Surrogate-model predictions

Formula, Method, Work of separation [J/m²]
tetragonal NbP(001)/tetragonal V5Si3(100) interface, ML-predicted r2SCAN+rVV10, 5.85